## tetragonal Ca7DyCu7P15 [I-4m2, tetragonal]
ML-r²SCAN results
minimum unscreened plasma energy over polarizations: 0.88 eV

## monoclinic La3IrPt2 [C2/m, monoclinic]
ML-r²SCAN results
minimum unscreened plasma energy over polarizations: 3.59 eV